Surrogate-model predictions

the Pb(001)/Si-terminated La2SiO5(010) (X1 oxyorthosilicate type) interface was studied in surrogate r2SCAN+rVV10 (remark: this method failed a lab check: a work of adhesion's change between two substrates), where its work of separation equals 0.4 J/m².
Within surrogate r2SCAN+rVV10, Im-3m Fe(110) on 4H SiC(0001)A (remark: this method failed a lab check: work of separation) is found to have a work of separation of 4.4 J/m².